Neural-network predictions.

When the (116) facet of Co2HoSi2 (No. 139) is calculated with ML-RPBE, the O adsorption energy (RPBE) is -1.46 eV.
When the WO3(−101)–Al3Sc(111) interface is calculated with ML-r2SCAN+rVV10 with HSE06 band edges, the Schottky barrier to the conduction band is -0.13 eV.
We ran ML-r2SCAN+rVV10 on P-421c Pd4Se(001) on Fm-3m CeO2(110) (remark: this method failed a lab check) and found that its work of separation is 1.70 J/m2.
We ran ML-r2SCAN+rVV10 on melt-quenched amorphous Ti0.7Al0.18Zr0.12O0.59N0.88 (remark: a learned potential made the glass) and found that its density is 4.25 g/cm^3.